These calculated values have been blurred a little, so none is exact

According to approximate HSE06, a tungsten–carbon defect pair (WIn–CO) in c-In2O3 (remark: C_O–W_In(+6) has rearranged away from the named sites; the host may rearrange around C_O–W_In(+6); C_O–W_In(+6) may not be converged; C_O–W_In(+5) has rearranged away from the named sites; the host may rearrange around C_O–W_In(+5); C_O–W_In(+5) may not be converged; a level of C_O–W_In may be missing) has a (+6/+5) thermodynamic transition level above the valence band edge of 0.66 eV.